Estimates, from a fitted model

# ML-estimated energy gap [electron volts]; ML-estimated thermal conductivity [W/mK]
Cu2NI is 1.8, 2.43
Co3MgO4 [P63mc, hexagonal] is 3.1, 7.7
MnGeTe3 is 0.54, 1.20
Cs0.9K0.1CrO2 is 2.5, 2.08
Sr9B2C4Br8 is 1.8, 1.09
GeK2O5Sn is 4.1, 2.63
Si0.98Ge0.02C is 2.8, 194
Ca2BaO2Cl2 is 5.8, 2.11